Predictions of a model fitted to DFT for possibly hypothetical materials:

When BiHfVO6 (space group P21212) is calculated with ML-r²SCAN, the me* along c is 4.6 m0.
We ran ML-r2SCAN+rVV10 on CsK2NaSr4As4 (space group C2/c) and found that its me* along c is 0.242 m0.